Estimates, from a fitted model

# ML-estimated E_g [eV]; ML-estimated formation enthalpy [eV/atom]
Ba2Sb2O7: 3.83 -2.40
orthorhombic B$_3$CsO$_7$Pd (space group Pna2$_1$): 2.31 -2.10
Cd$_2$CsNb$_3$O$_{10}$: 3.44 -2.46
ILa$_2$N$_3$O: 2.62 -1.75
In$_{0.53}$Ga$_{0.37}$Al$_{0.098}$B$_{0.002}$As: 0.94 -0.35
Al0.1Ga0.9N: 3.55 -0.81
NaInS1.67Se0.33: 2.86 -1.06
InAs$_{0.7}$N$_{0.3}$: 0.31 -0.15